Estimates, from a fitted model

For each compound: ML-estimated energy gap [electron volts]; ML-estimated total thermal conductivity [W/(cm K)]
Na2O3, 2.14 0.0300
Cs₄Zn₂Sb₂S₇, 2.96 0.0070
Na₀.₃K₀.₇InSe₂, 2.52 0.0107
P3₁21 Te₀.₂Se₀.₈, 1.38 0.0134
Ta3TlVCl11, 1.22 0.0147
ScTl₀.₇₅Ag₀.₂₅S₂, 1.51 0.0108
Fm3̄m K₀.₂Na₀.₈F, 10.66 0.066
Sr₂ZnO₂Br₂, 3.55 0.0183
KNaBi₈S₁₃, 1.12 0.0069
Cs2TiCu0.2Ag1.8S4, 2.40 0.0063
EuFO, 3.63 0.0462
Cu₁.₈₅Zn₁.₁Sn₀.₉₉Ge₀.₀₁S₄.₁, 1.49 0.0403
LiTbO₂, 5.60 0.0378
LuTlTe₂, 0.98 0.0099
SnZr₀.₁₈Ti₀.₈₂Se₃, 0.69 0.0080
Gd₂PbS₅, 1.54 0.0102
YbY₀.₉₅Ga₀.₀₅Se₃, 1.50 0.0117
Li₂Ca₂Zr₂O₇, 5.31 0.0219
Ni₂Mo₂.₈₈Ru₀.₁₂O₈, 1.54 0.051
LiGa(SiS₃)₂, 3.70 0.0203
Ba₀.₉₅Eu₀.₀₅CaMgSb₂, 0.86 0.0107
Na₀.₉K₀.₁I, 5.59 0.0112
YbLiGeS₄, 2.34 0.0191
Ba2HoBiS5, 1.90 0.0068
Cs2PNaO4, 5.92 0.0080
Ca₃P₄, 1.46 0.0287
K₂HgSe₂, 2.38 0.0087
Hf₀.₃₁Ti₀.₆₉Se₂, 0.15 0.0270
MgSe₀.₀₁S₀.₉₉, 5.39 0.082
Ba₂NiMo₄Br₆O₁₂, 2.28 0.0148
GeSnSe₃, 1.55 0.0118
MnP₂O₄, 4.54 0.0347